# Output of a DFT surrogate for real and hypothetical materials

With an ML model of a learned potential, we obtain for amorphous germanium-arsenic-tellurium-selenium (13 at.% Ge, 41 at.% As, 8 at.% Te and 38 at.% Se) a mass density of 4.41 g cm⁻³.

Calculations on Mo3Ga deposited on AlN(0001) with ML-r2SCAN with HSE06 band edges (remark: this method failed a lab check) yield an electron barrier height of 2.37 eV.

With ML-DFT-r2SCAN, we obtain for NaLiIrCl6 (P-31c) a bulk modulus of 20.7 GPa.

Calculations on triclinic Ca3MgSi4P8 (P1, no. 1) with ML-DFT-r2SCAN yield a direction-averaged phonon thermal conductivity of the isotopically pure crystal at room temperature from the Boltzmann transport equation with r2SCAN of 1.61 W/m·K.

Calculations on Mg2Si2Sb3P (C2) with ML-r2SCANh yield an optical permittivity ε_opt of 9.6.

With ML-r2SCAN+rVV10, we obtain for rhombohedral Cd2(NH3)F4 (R-3m, no. 166) a mh of 2.87 mₑ.

Calculations on CaY2SnC (P4/mmm) with ML-DFT-r2SCAN yield a plasma energy ħω_p of 1.03 eV.

With ML-HSE06+SOC, we obtain for the junction between Al0.3125Ga0.6875As0.6875Sb0.3125 and Ga0.9375In0.0625Sb, strained to In0.1875Al0.8125Sb (001) (remark: this method failed a lab check) a ΔEc (In0.0625Ga0.9375Sb relative to Al0.3125Ga0.6875As0.6875Sb0.3125) of 0.28 eV.

Calculations on Cl_O in orthorhombic Sr4RhTaO8 (Cmmm, no. 65) with ML-r2SCAN with HSE06 band edges (remark: further charges may be stable) yield a (+/0) CTL above the VBM of 2.34 eV.

With ML-r2SCAN+U, we obtain for K10PuCu7F27 (P21) a me* of 10.1 mₑ.

Calculations on cubic Ba2InSiO6 (Fm-3m, no. 225) with ML-DFT-r2SCAN yield a G-modulus of 71 GPa.

With ML-DFT-r2SCAN, we obtain for tetragonal uranium diarsenide (P4/nmm, no. 129) a bulk modulus of 90 GPa.

With ML-RPBE, we obtain for the (001) surface of TiVN2 (Pmmn) an OOH adsorption energy (RPBE) of 2.86 eV.

With ML-r2SCAN+rVV10, we obtain for the (010) surface plane of monoclinic Ba3SmBi3 (P21/c, no. 14) (from the bulk band edges) (remark: 4f levels left out) an ionization potential (IP) of 3.31 eV.

With ML-r2SCAN+rVV10 with HSE06 band edges, we obtain for Fm-3m CsF(110) on F-43m CdS(100) a ΔEv (CsF relative to CdS) of -2.36 eV.

Calculations on Li_Mg in cubic barium magnesium tungstate (Fm-3m, no. 225) (at the defect's most favorable μ limit) with ML-r2SCAN with HSE06 band edges (remark: further charges may be stable) yield a defect formation enthalpy with the Fermi energy at midgap of -0.20 eV.

With ML-RPBE, we obtain for the (115) surface of Ta2NbPd (P4/mmm) a RPBE adsorption energy of S of -3.11 eV.

With ML-DFT-r2SCAN, we obtain for W5Si3 deposited on 3C-SiC(001) an interfacial energy of 2.18 J m⁻².

With ML-DFT-r2SCAN, we obtain for crystalline ScMoN2 deposited on a-HfO2, interfacial oxygen 7 nm⁻² (remark: a learned potential made the glass; this method failed a lab check) a gate electrode EWF of 4.30 eV.

Calculations on P-3m1 HfS2(0001) on P-3m1 CaCd2P2(0001) with ML-r2SCAN+rVV10 (remark: this method failed a lab check) yield a W_sep of 0.48 J m⁻².

With ML-DFT-r2SCAN, we obtain for rhombohedral ordered Mg0.5Zn0.5SiO3 (R3, no. 146) a direction-averaged phonon thermal conductivity of the isotopically pure crystal at room temperature from the Boltzmann transport equation with r2SCAN of 11.2 W/m·K.

With ML-r2SCAN+rVV10, we obtain for orthorhombic ScAlN2(100) [wurtzite (11-20)] with a cubic Co2MnSi(211) overlayer (remark: this method failed a lab check) a W_sep of 2.57 J m⁻².

With ML-DFT-r2SCAN, we obtain for the (11-1) surface plane of phoenicochroite (basic lead chromate) a specific surface energy of 0.27 J m⁻².

With ML-r2SCANh, we obtain for rhombohedral CuTi(BO3)2 (R-3, no. 148) a low-frequency dielectric constant of 15.9.